README: all listed values are machine-learned estimates of what the stated method would give and should not be cited as calculations or measurements. Some random noise has been added.

For Ag(001)/RuB2(110) (ruthenium diboride structure) with N at a dose of 7.6e14 cm^-2 between film and substrate (remark: this method has passed no lab check, and failed one on pairs that react), the ML-estimated r2SCAN+rVV10 work of adhesion (energy per area to part the interface into relaxed surfaces, leaving the impurity where the energy is lower) is 2.0 J/m².
The interfacial work of separation for the Ag(111)/TaN-ended ε-Fe2N-type Ta2N(11-21) stack with 9.8 atoms of N per square nanometre between the layers (remark: not checked against measurements), according to ML-estimated r2SCAN, is about 0.52 J/m².
Entry for tetragonal zirconia-type ZrO2(101) coated with Ni(111), with 4.4 atoms of Zr per square nanometre at the boundary (remark: this method failed a lab check: a work of adhesion's change between two substrates): ML-estimated r2SCAN+rVV10 relaxed film-substrate work of separation = 1.6 J/m2.
We report the ML-estimated r2SCAN film-substrate work of separation (including relaxation, with the impurity remaining on the surface where it is more stable) for an interface holding H impurities at 2.6e14 cm⁻² between Co(0001) and Y2SiO5(-111) (X2 oxyorthosilicate structure) (remark: not checked against measurements) as 0.9 J/m2.
Using ML-estimated r2SCAN, we find that the relaxed interfacial work of separation for Zr(0001)/AlF3(11-20) (rhombohedral trifluoride structure) with an amount of S equivalent to 1/4 ML between film and substrate (remark: not checked against measurements) is about 1.0 J/m2.
ML-estimated r2SCAN+rVV10 | an interface holding 5.3e14 atoms/cm² of C between Ag(111) and TiN(110) (rock salt structure) (remark: this method has passed no lab check, and failed one on pairs that react) | work of separation (relaxed, with the impurity staying on whichever surface gives the lower energy) | 1.5 J/m2
Evaluating the interfacial work of separation for the Mg(0001)/Ti-ended 211 MAX-type Ti2GaC(0001) junction incorporating N at a dose of 8.8e14 cm^-2 (remark: this method has passed no lab check, and failed one on pairs that react) with ML-estimated r2SCAN+rVV10 gives 3.6 J/m².
For the relaxed adhesion energy (work per area to split the interface, minimized over which surface keeps the impurity) for the Pt(111)/rhombohedral oxyfluoride-type YOF(0001) stack with 11.5 atoms of F per square nanometre between the layers (remark: this method failed a lab check: a work of adhesion's change between two substrates), the ML-estimated r2SCAN+rVV10 value is 1.0 J/m2.
What does ML-estimated r2SCAN+rVV10 give for the relaxed work of separation of the interface between Pd(111) and spinel-type MgAl2O4(001) containing 1/2 ML of N (remark: this method failed a lab check: a work of adhesion's change between two substrates)? 0.4 J/m².
